Learned estimates of DFT results

R-3m As(0001) on P4/nmm NaMgAs(001), fit 2 was studied in ML-r²SCAN+rVV10 with HSE06 band edges (remark: this method failed a lab check), where its Schottky barrier height for electrons equals 1.60 eV.